Within ML-r²SCAN with HSE06 band edges, fluorine substituting for selenium (FSe) in orthorhombic PtSeSn in Pca2₁ (remark: further charges may be stable) is found to have a trap level E_t − E_v (0/+) of 0.6 eV.

Within ML-hybrid DFT (HSE06), fluorine substituting for selenium (FSe) in monoclinic CaNa₂PuSe₄ in P2/m (remark: further charges may be stable) is found to have a trap level E_t − E_v (0/+) of 1.2 eV.

Tellurium substituting for bismuth (TeBi) in orthorhombic Bi₄Cu₃Nd₃ in Cmm2 was studied in ML-hybrid DFT (HSE06) (remark: further charges may be stable; 4f levels left out), where its trap level E_t − E_v (0/+) equals 0.5 eV.

Within ML-r²SCAN with HSE06 band edges, F vacancy in SrZr2F10 in C2/c (remark: further charges may be stable) is found to have a trap level E_t − E_v (0/+) of 7.1 eV.

Within ML-r²SCAN with HSE06 band edges, Si on Al's site in Ga3AlP4 in I-42m (remark: further charges may be stable) is found to have a trap level E_t − E_v (0/+) of 2.2 eV.

Within ML-hybrid DFT (HSE06), a hydrogen interstitial defect (Hᵢ) in orthorhombic barium titanate (BaTiO₃) in C222₁ (remark: further charges may be stable) is found to have a trap level E_t − E_v (0/+) of 3.5 eV.

Within ML-hybrid DFT (HSE06), a fluorine interstitial (Fᵢ) in strontium fluorapatite (Sr₅(PO₄)₃F) (remark: further charges may be stable) is found to have a trap level E_t − E_v (0/+) of 0.6 eV.

Li on Sc's site in Sc3AlO6 in Ia-3 was studied in ML-DD-RSH-CAM (remark: further charges may be stable), where its trap level E_t − E_v (0/+) equals 1.6 eV.

Within ML-r²SCAN with HSE06 band edges, a vacancy on the antimony sublattice (VSb) in monoclinic CaO₄Sb₂ in C2/c (remark: further charges may be stable) is found to have a trap level E_t − E_v (0/+) of 1.1 eV.

Within ML-r²SCAN with HSE06 band edges, an oxygen interstitial (Oᵢ) in inverse spinel nickel gallate in Imma (remark: further charges may be stable) is found to have a trap level E_t − E_v (0/+) of 0.9 eV.

S on Hg's site in MgHgS2 in P-4m2 was studied in ML-r²SCAN+rVV10 with HSE06 band edges (remark: further charges may be stable), where its trap level E_t − E_v (0/+) equals 0.8 eV.

Within ML-r²SCAN with HSE06 band edges, samarium substituting for cadmium (SmCd) in triclinic C₆H₆CdN₄ in P1̄ (remark: further charges may be stable; 4f levels left out) is found to have a trap level E_t − E_v (0/+) of 3.5 eV.